CaHfO3/PbHfO3 interface (substrate: KNbO3(001)) / an ML model of a dielectric-dependent hybrid + spin-orbit coupling (remark: this method failed a lab check) / conduction band discontinuity ΔE_c (positive if higher in PbHfO3): -2.50 eV
RaNb2O6 (Fm-3m), (311) surface / ML-r²SCAN / ionization potential (IP): 6.26 eV
Co2CrSb (Pmmn) / ML-r²SCAN / bulk elastic modulus: 131 GPa
CuAu(101) on ZrO2(001) (tetragonal zirconia structure) / ML-r2SCAN+rVV10 with HSE06 band edges / Schottky barrier Φ_n: 1.33 eV
Be12SiB6 (P3m1) / ML-r²SCAN / estimated band gap: 0.00 eV
CsTi2TaS6 (P-62m), (0001) face / ML-r²SCAN / surface energy γ: 0.23 J/m2
SrMg3SiN4 (I41/a), lanthanum substitutional on strontium / ML-r2SCAN with HSE06 band edges (remark: further charges may be stable) / ε(+/0) − E_v: 3.44 eV
YHfCu2Ga2 (P-6m2) / ML-r²SCAN / bulk elastic modulus: 109 GPa
NaGaH4 (Pnma), (210) surface / ML-r²SCAN / ionization potential (IP): 7.15 eV
Re(0001) bonded to Ti-terminated Ti2AlN(0001) / ML-r2SCAN+rVV10 (remark: this method failed a lab check) / interface separation energy: 5.72 J/m2
amorphous Zn76Si17As7 oxide / ML-r2SCAN+rVV10 (remark: a learned potential made the glass) / Young's modulus: 84 GPa
BInAl2O6 (Pmc21) / ML-r²SCAN / high-frequency dielectric constant ε_∞ (r2SCAN): 3.47
Li4Mg3Al5Ga5Se20 (I-4), (121) face / ML-r²SCAN / surface energy γ: 0.55 J/m2
In2Ga10Pd9Au3 (P2/m) / ML-r²SCAN / heat of formation: -0.48 eV atom⁻¹
YAu (Pm-3m), (221) face / ML-r²SCAN / E_vac − E_F: 3.14 eV
Ba2GeSiP4 (Fddd) / ML-r²SCAN / static ε_r: 17.0